Estimates for ideal, clean interfaces

1. Be (10-10)/HoHg (110) interface: surrogate r²SCAN+rVV10 work of separation W$_{sep}$ 2.56 J/m2
2. V (110) in contact with Ti-terminated Ti$_2$SC (0001): surrogate r²SCAN+rVV10 (remark: this method has passed no lab check, and failed one on pairs that react) work of separation W$_{sep}$ 4.57 J/m2
3. Ge (110)/MgGeN$_2$ (010) interface: surrogate r²SCAN+rVV10 work of separation W$_{sep}$ 1.92 J/m2
4. P4/mmm PdHg(110) on I4/m Ti5Se4(110): surrogate r²SCAN+rVV10 work of separation W$_{sep}$ 1.14 J/m2